Estimates for ideal, clean interfaces

Be (0001)/Mo-terminated SrMoO₃ (001) | surrogate r2SCAN+rVV10 (remark: this method has passed no lab check, and failed one on pairs that react) | W_sep 1.91 J m-2
AlB2-type YSi₂ (112̄0) grown on Sr₃BiN (110) | surrogate r2SCAN+rVV10 (remark: this method failed a lab check: work of separation) | W_sep 0.83 J m-2
P-4m2 AlInAs2(100) [zincblende (110)] on I4/mmm Th2N2Te(103) | surrogate r2SCAN+rVV10 | W_sep 0.91 J m-2
CoPt (001) grown on Hf₅Te₄ (100) | surrogate r2SCAN+rVV10 | W_sep 2.35 J m-2
Pm-3n Cr3Si(111) on P-62m Pd2Si(0001) | surrogate r2SCAN+rVV10 | W_sep 4.92 J m-2
Cu₃Au (111)/MoB₂ (011̄2) | surrogate r2SCAN+rVV10 (remark: this method has passed no lab check, and failed one on pairs that react) | W_sep 3.15 J m-2
R-3c LaCuO3(11-20) on Fd-3m LaRh2(110) | surrogate r2SCAN+rVV10 | W_sep 4.14 J m-2
P-6m2 WC(10-10) on Fd-3m LiZn(100) | surrogate r2SCAN+rVV10 | W_sep 2.63 J m-2
CaZn₂P₂ (0001) grown on AlP (111)A | surrogate r2SCAN+rVV10 | W_sep 1.41 J m-2
IrO₂ (100) grown on Mo₂N (100) | surrogate r2SCAN+rVV10 | W_sep 3.57 J m-2
NdHg (110) grown on RhSi (110) | surrogate r2SCAN+rVV10 | W_sep 2.52 J m-2
Pnma Ir2Si(100) on P42/nmc HfO2(100) | surrogate r2SCAN+rVV10 (remark: this method failed a lab check: work of separation) | W_sep 1.97 J m-2
monoclinic MoO₂ (100) grown on KLaTe₂ (0001) | surrogate r2SCAN+rVV10 (remark: this method failed a lab check: work of separation) | W_sep 0.29 J m-2
PdTe (101̄0) grown on CaO₂ (001) | surrogate r2SCAN+rVV10 (remark: this method failed a lab check: work of separation) | W_sep 0.29 J m-2
AlInN₂ (100) [wurtzite (11-20)] grown on SiS₂ (010) | surrogate r2SCAN+rVV10 | W_sep 0.53 J m-2
PdGe (111) grown on Re (101̄1) | surrogate r2SCAN+rVV10 | W_sep 3.89 J m-2
TbMg (100) grown on VB₂ (101̄2) | surrogate r2SCAN+rVV10 | W_sep 3.6 J m-2
Hf₃Al₃C₅ (0001) grown on VB (001) | surrogate r2SCAN+rVV10 | W_sep 3.91 J m-2
NiSi₂ (110) grown on rhombohedral LaAlO₃ (101̄4) | surrogate r2SCAN+rVV10 (remark: this method failed a lab check: work of separation) | W_sep 1.47 J m-2
Pnnm NiSb2(101) on I41/amd WB(112) | surrogate r2SCAN+rVV10 | W_sep 1.99 J m-2
ZrN (100) grown on MnPt (101) | surrogate r2SCAN+rVV10 | W_sep 2.23 J m-2
Nb₂C (201) grown on VH₂ (111) | surrogate r2SCAN+rVV10 | W_sep 3.5 J m-2
Li (110) grown on RbF (100) | surrogate r2SCAN+rVV10 (remark: this method failed a lab check: work of separation) | W_sep 0.41 J m-2
Fm-3m Pt(100) on P6/mmm NbB2(0001) | surrogate r2SCAN+rVV10 | W_sep 6.79 J m-2